Estimates for ideal, clean interfaces

With estimated r2SCAN+rVV10, we obtain for Bi(0001)/WSe2(0001) (remark: this method failed a lab check: work of separation) a work per unit area to separate the interface into two free surfaces of 0.34 J/m^2.

With estimated r2SCAN+rVV10, we obtain for Fm-3m Co(100) on Fm-3m Pt(111) a work per unit area to separate the interface into two free surfaces of 5.07 J/m^2.

Calculations on Fe(100)/rhombohedral Al2O3(11-23) with estimated r2SCAN+rVV10 (remark: this method failed a lab check: work of separation) yield a work per unit area to separate the interface into two free surfaces of 1.58 J/m^2.

With estimated r2SCAN+rVV10, we obtain for tetragonal MoO2(100)/Sc5Si3(10-10) a work per unit area to separate the interface into two free surfaces of 3.26 J/m^2.

Calculations on Nb5N6(0001)/TaN(11-20) (P-6m2) with estimated r2SCAN+rVV10 yield a work per unit area to separate the interface into two free surfaces of 2.2 J/m^2.

With estimated r2SCAN+rVV10, we obtain for VH2(111)/PbSe(111) (remark: this method failed a lab check: work of separation) a work per unit area to separate the interface into two free surfaces of 0.46 J/m^2.

With estimated r2SCAN+rVV10, we obtain for P63/mmc Nb2GaC(0001) on P63/mcm Hf5Al3N(0001) a work per unit area to separate the interface into two free surfaces of 4.74 J/m^2.

Calculations on V2C(010)/HfS3(001) with estimated r2SCAN+rVV10 (remark: this method failed a lab check: work of separation) yield a work per unit area to separate the interface into two free surfaces of 2.01 J/m^2.

Calculations on BP(110)/Zr3GeO8(101) with estimated r2SCAN+rVV10 yield a work per unit area to separate the interface into two free surfaces of 1.6 J/m^2.

With estimated r2SCAN+rVV10, we obtain for Ru2Si(010)/RbTbSe2(10-14) (remark: this method failed a lab check: work of separation) a work per unit area to separate the interface into two free surfaces of 1.27 J/m^2.

Calculations on InGaO3(0001)/BaSnO3(110) with estimated r2SCAN+rVV10 yield a work per unit area to separate the interface into two free surfaces of 1.83 J/m^2.

With estimated r2SCAN+rVV10, we obtain for NaInSe2(11-20)/AgInS2(110) a work per unit area to separate the interface into two free surfaces of 0.86 J/m^2.